Learned estimates of DFT results (not first-principles results):

We ran ML-r2SCAN on Ba2Pt3Ga4Mg (space group No. 99) and found that its interband ε2 (1.25 eV) is 28.3.
When Fe3Bi (space group R-3m) is calculated with ML-r2SCAN, the interband ε2 (1.25 eV) is 29.8.
We ran ML-r2SCAN on TiNi3Sb8 (space group No. 148) and found that its interband ε2 (1.25 eV) is 38.8.
When GaCu3Si2 (space group No. 71) is calculated with ML-r2SCAN, the interband ε2 (1.25 eV) is 35.2.
When Mg2Ag2Zn (space group No. 12) is calculated with ML-r2SCAN, the interband ε2 (1.25 eV) is 16.3.
We ran ML-r2SCAN on Ca2Pd6Sb (space group Fm-3m) and found that its interband ε2 (1.25 eV) is 19.6.
When Co2Zn5 (space group C2/c) is calculated with ML-r2SCAN, the interband ε2 (1.25 eV) is 32.9.
When BaRh5 (space group No. 216) is calculated with ML-r2SCAN, the interband ε2 (1.25 eV) is 47.9.
We ran ML-r2SCAN on Sc2RhZn (space group No. 51) and found that its interband ε2 (1.25 eV) is 22.7.
When Mg3Ta10VB6Ru18 (space group C2/m) is calculated with ML-r2SCAN, the interband ε2 (1.25 eV) is 21.5.
We ran ML-r2SCAN on CaYSi4 (space group I-4m2) and found that its interband ε2 (1.25 eV) is 29.8.
We ran ML-r²SCAN+rVV10 on SrBi2As2 (space group No. 166) and found that its interband ε2 (1.25 eV) is 14.7.
We ran ML-r2SCAN on Sr2CaSc7 (space group P-4m2) and found that its interband ε2 (1.25 eV) is 25.5.
We ran ML-r²SCAN+rVV10 on Hf4SnGeBi4Sb4 (space group No. 123) and found that its interband ε2 (1.25 eV) is 30.1.
We ran ML-r2SCAN on P3Cu4Sb4 (space group No. 129) and found that its interband ε2 (1.25 eV) is 31.4.
We ran ML-r2SCAN on ScY2Pt (space group F-43m) and found that its interband ε2 (1.25 eV) is 23.9.
We ran ML-r2SCAN on Hf10Sc5ZnIn2 (space group No. 123) and found that its interband ε2 (1.25 eV) is 34.8.
We ran ML-r2SCAN on Ti5MnRu4 (space group P4/mmm) and found that its interband ε2 (1.25 eV) is 18.0.
When Pd5In2Ga (space group I4/mmm) is calculated with ML-r2SCAN, the interband ε2 (1.25 eV) is 20.6.
We ran ML-r2SCAN on LaPtPd (space group No. 12) and found that its interband ε2 (1.25 eV) is 22.2.
When Mn4Zn3In6Ag3 (space group Pmmm) is calculated with ML-r2SCAN, the interband ε2 (1.25 eV) is 35.7.
We ran ML-r2SCAN on Y2IrSn (space group No. 38) and found that its interband ε2 (1.25 eV) is 28.2.
We ran ML-r2SCAN on Gd2RhPdV (space group No. 11) and found that its interband ε2 (1.25 eV) is 28.4.
We ran ML-r2SCAN on Ba2Ag3Sn (space group Fmmm) and found that its interband ε2 (1.25 eV) is 26.1.
When CaRhIrGa2 (space group No. 129) is calculated with ML-r2SCAN, the interband ε2 (1.25 eV) is 32.3.
We ran ML-r2SCAN on Sc3CoMn2 (space group I4/mcm) and found that its interband ε2 (1.25 eV) is 23.2.
We ran ML-r2SCAN on KNb5O6F2 (space group No. 10) and found that its interband ε2 (1.25 eV) is 5.48.
When TiMn2B6 (space group No. 191) is calculated with ML-r2SCAN, the interband ε2 (1.25 eV) is 30.9.
We ran ML-r2SCAN on TiZr6Rh2 (space group No. 12) and found that its interband ε2 (1.25 eV) is 38.0.
We ran ML-r²SCAN+rVV10 on Ni3Te5 (space group No. 194) and found that its interband ε2 (1.25 eV) is 35.7.
When Sr4Hf2MgAl17Pd3Au2 (space group No. 25) is calculated with ML-r2SCAN, the interband ε2 (1.25 eV) is 29.7.
We ran ML-r2SCAN on Ba2CaMg3 (space group No. 123) and found that its interband ε2 (1.25 eV) is 11.0.